Within ML-r2SCAN, Y₂₂Fe₂₈Si₆Au₆C₃ [#1] is found to have an enthalpy of formation of -0.33 eV/atom.